A fitted model's guesses for known or invented materials:

ML-r2SCAN meta-GGA predicts that intermetallic Sn₃RhZn₂ (space group P4/mmm, No. 123) has a hydrostatic bulk modulus of 85 GPa.